According to ML-HSE06, Na3AlO2 in P-3m1, No. 164 has an estimated band gap of 0.00 eV.

At the ML-r2SCAN level, Si at infinite dilution in bcc molybdenum shows a heat of solution from its element of -0.54 eV.

According to ML-r2SCAN+rVV10, ordered Hf0.25Ti0.75O2 in P2/c, No. 13 has a formation energy of -3.50 eV per atom.

According to ML-r2SCAN+rVV10, ThO2 (110) (Fm-3m) on top of ZnAl2O4 (110) (Fd-3m) (remark: this method failed a lab check) has a work of separation of 1.81 J/m².